Values estimated by a neural network for real and hypothetical materials (not first-principles results)

ML-r2SCAN+rVV10 with HSE06 band edges run on CuMgGaSe3 (P1), Ga on Mg's site, in the growth that favours it most (remark: further charges may be stable) finished: formation energy with the Fermi level at midgap = 0.22 eV
an ML model of the study of a defect (r2SCAN+rVV10, against HSE06's band edges) run on LiScTe2 (R-3m), Co interstitial (Co(i)) (remark: further charges may be stable) finished: formation energy of the defect with the Fermi level at mid-gap, under growth conditions that favour it = 1.30 eV